Estimates, from a fitted model

For each compound: ML-estimated bandgap [eV]; ML-estimated characteristic Debye temperature [kelvin]; ML-estimated thermal conductivity [W/mK]; ML-estimated formation enthalpy [eV/atom]
WAg2Se4 (#121) | 1.65 135 1.13 -0.24
FeTe4Y2 | 0.54 196 1.29 -1.2
K2Te0.05Pt0.95I6 | 1.36 113 0.61 -0.8
Mo0.99Ir0.01S3 (#14) | 1.42 251 6.1 -0.62
GaTb3S6 | 2.76 290 1.60 -2.0
Cd2MgBa6Te6Se3 | 2.19 176 0.71 -1.7
AgYBaS3 | 2.61 263 1.18 -1.9
Nd2Sm3Sn2Te12Pt11 | 0.41 196 0.81 -0.9
CoSiAg2PdSe5 | 1.14 183 0.56 -0.35
Ga0.95In0.05Sb | 0.66 265 13.5 -0.21
Cu0.88Ga0.12O | 1.63 354 3.66 -0.9
Sb13S17Br3 | 1.67 196 0.94 -0.34
CsMn0.03Ni0.97I3 | 1.50 112 0.57 -0.9
Pb0.9Ba0.1Se | 0.42 173 0.94 -0.64
KSiAsSe5 | 2.01 174 0.79 -0.59
Hg3Se2Cl1.9Br0.1 | 2.49 121 0.313 -0.54